According to ML-r2SCAN+U, Li2BeCr2SiGeO9 (Pmn21) has an effective hole mass of 11.1 m_0. At the ML-r²SCAN level, BaLi6Sc6Cd2O15 (P-1) shows an effective hole mass of 2.15 m_0. According to ML-r²SCAN, Mg2Ga2S5 (P-3m1) has an effective hole mass of 2.19 m_0. At the ML-r2SCAN+rVV10 level, NaB7PO2N7F2 (P-1) shows an effective hole mass of 1.98 m_0. At the ML-r2SCAN+U level, YGe4Mo2O12 (C2) shows an effective hole mass of 11.2 m_0. According to ML-r2SCAN+rVV10, Rb2NaInCl6 (P21/c) has an effective hole mass of 8.7 m_0. At the ML-r2SCAN+rVV10 level, K2PbThS4 (P2/m) shows an effective hole mass of 0.78 m_0. According to ML-r2SCAN+U, Ca3LaCr2Mo2O12 (Pm) has an effective hole mass of 3.06 m_0. According to ML-r2SCAN+U, TlGaUCl6 (P-31c) has an effective hole mass of 3.9 m_0. At the ML-r2SCAN+rVV10 level, K4NaTl3Sn4Se8 (C2/m) shows an effective hole mass of 0.59 m_0. According to ML-r2SCAN+rVV10, Pb3W4Se7S10 (P4/mmm) has an effective hole mass of 1.25 m_0. At the ML-r²SCAN level, CsTlCaSi4O10 (P-1) shows an effective hole mass of 6.7 m_0. According to ML-r2SCAN+rVV10, C14H18ClNO2 (P-1) has an effective hole mass of 10.7 m_0. According to ML-r2SCAN+rVV10, CdZrTeO6 (I-4m2) has an effective hole mass of 3.3 m_0. At the ML model of a calculation of effective masses (r2SCAN on HSE06's structure, without spin-orbit coupling) level, Sr3Bi2O6 (I4/mmm) shows an average effective mass of holes of 0.316 m_0. According to ML-r²SCAN, FeZr11Sn4O32 (P1) has an effective hole mass of 9.6 m_0. According to ML-r2SCAN+rVV10, C23H12OSe2 (C2) has an effective hole mass of 6.2 m_0. At the ML-r2SCAN+rVV10 level, NaAgPdCl6 (P-1) shows an effective hole mass of 3.3 m_0. According to ML-r²SCAN, SrSnO2 (C2/c) has an effective hole mass of 0.84 m_0. At the ML-r2SCAN+rVV10 level, Ga6H14N4O8S2 (Cc) shows an effective hole mass of 6.5 m_0. At the ML-r²SCAN level, lead molybdenum oxide (P2/c) shows an effective hole mass of 1.20 m_0. According to ML-r2SCAN+rVV10, CuGaS2 (C2) has an effective hole mass of 0.85 m_0. According to ML-HSE06, ErMo2SbO9 (C2/c) has an effective hole mass of 10.4 m_0. At the ML-r²SCAN level, Pr3Ge5Bi4CBrO22 (Pm) shows an effective hole mass of 4.5 m_0.